Surrogate-model predictions

ML-estimated HSE06 run on monoclinic HfO2, Ti substituting for Hf directly beside the W-on-Hf substitution (remark: shallow levels aren't counted) finished: transition level below conduction band (-1/-2) = 0.61 eV
estimated HSE06 run on 4H-SiC, first-neighbour pair formed by one Lu atom in place of a host C atom and the Cl-on-C substitution (remark: shallow levels aren't counted) finished: CBM-referenced depth of ε(+2/+1) = 0.88 eV
ML-estimated HSE06 run on theta-Al2O3, Cd on Al's site next to Ga on Al's site (remark: shallow levels aren't counted) finished: +1/0 transition level relative to the CBM (downward) = 6.16 eV
estimated HSE06 run on wurtzite GaN, interstitial Fe directly beside one Y atom in place of a host Ga atom (remark: shallow levels aren't counted) finished: depth of the +1/0 level below the CBM = 0.6 eV
surrogate HSE06 hybrid DFT run on m-ZrO₂, pair made of sodium incorporated on the zirconium sublattice and interstitial vanadium (remark: shallow levels aren't counted) finished: (−/2−) charge transition level below the CBM = 1.26 eV
estimated HSE06 run on CaF2 [Fm-3m], Cu interstitial beside Mg in place of one Ca atom (remark: shallow levels aren't counted) finished: ε(+3/+2) measured down from the conduction band edge = 8.69 eV